According to ML-HSE06+SOC, the In0.9375Al0.0625As0.5625P0.4375/CdMgSe (Cd content 12.5%) heterojunction, strained to Al0.75Ga0.25As (110) (remark: this method failed a lab check) has a CBO (second layer − the first layer) of 0.53 eV.